Approximate values: calculated results with some random noise added.

Within approximate HSE06 with spin–orbit coupling, the valence band offset ΔEv (positive if lower in the second layer) for the junction between In0.6875Ga0.3125As0.75Sb0.25 and GaSb, coherently strained to (001)-oriented GaSb comes to -0.45 eV.
If approximate HSE06 with spin–orbit coupling is used for the junction between AlSb0.5625As0.4375 and Ga0.4375In0.5625As, coherently strained to (001)-oriented In0.6875Ga0.3125As, the resulting valence band offset ΔEv (positive if lower in the second layer) is -0.15 eV.
The approximate HSE06 with spin–orbit coupling prediction for the valence band offset ΔEv (positive if lower in the second layer) of the junction between InP0.8125As0.1875 and InP0.375As0.625, coherently strained to (001)-oriented InP0.9375Sb0.0625 is -0.44 eV.
For a system consisting of GaN/Al0.1875Ga0.8125N on ZnO(0001) (remark: this method failed a lab check: barrier for holes), the approximate HSE06 with spin–orbit coupling valence band offset ΔEv (positive if lower in the second layer) is about 0.05 eV.
The valence band offset ΔEv (positive if lower in the second layer) obtained with approximate HSE06 with spin–orbit coupling for MgS/Zn0.5625Mg0.4375S0.6875Se0.3125 on MgS(001) is -0.75 eV.
For a system consisting of the junction between BiScO3 and Pb0.5Ba0.5HfO3, coherently strained to (001)-oriented BiScO3, the approximate dielectric-dependent hybrid with spin–orbit coupling valence band offset ΔEv (positive if lower in the second layer) is about 0.53 eV.
Method: approximate HSE06 with spin–orbit coupling; property: valence band offset ΔEv (positive if lower in the second layer); structure: the junction between InAs and In0.8125Al0.1875As0.75P0.25, coherently strained to (001)-oriented InAs; value: 0.2 eV.
The value we adopt for the approximate dielectric-dependent hybrid with spin–orbit coupling valence band offset ΔEv (positive if lower in the second layer) of the junction between Bi0.5Y0.5InO3 and LaScO3, coherently strained to (001)-oriented LaScO3 is about 0.63 eV.
The approximate HSE06 with spin–orbit coupling functional places the valence band offset ΔEv (positive if lower in the second layer) for the junction between In0.4375Ga0.5625As0.8125P0.1875 and Ga0.375In0.625P, coherently strained to (001)-oriented GaAs at about 0.51 eV.
When the junction between KNb0.75Ta0.25O3 and LaSc0.5Ga0.5O3, coherently strained to (001)-oriented KTa0.25Nb0.75O3 is treated with approximate dielectric-dependent hybrid with spin–orbit coupling, the valence band offset ΔEv (positive if lower in the second layer) is 0.08 eV.
Approximate HSE06 with spin–orbit coupling puts the valence band offset ΔEv (positive if lower in the second layer) for the junction between GaSb0.4375As0.5625 and In0.0625Al0.9375As0.5Sb0.5, coherently strained to (001)-oriented InP at about 0.17 eV.
Turning to Hg0.1875Cd0.8125S0.75Te0.25/In0.0625Al0.1875Ga0.75Sb on GaSb(110), the approximate HSE06 with spin–orbit coupling valence band offset ΔEv (positive if lower in the second layer) amounts to -1.40 eV.
